Crystal; Theory; Interface energy [J m⁻²]
Ti2N contact on InP(100); ML-r2SCAN meta-GGA; 0.42
ZrNi2Ga contact on GaP(110); ML-r2SCAN meta-GGA; 0.41
Ti3Pt5 contact on diamond(111); ML-r2SCAN meta-GGA; 3.46
MnAlGe contact on InGaAs2(001); ML-r2SCAN meta-GGA; 1.28
LaB6 on β-Ga2O3(-201); ML-r2SCAN meta-GGA; -1.67
ZrB2 contact on Si(100), with segregated Ba; ML-r2SCAN meta-GGA; 1.75
ZrGe2 contact on GaSb(100); ML-r2SCAN meta-GGA; 0.49
CoZn13 contact on AlN(10-10); ML-r2SCAN meta-GGA; 1.89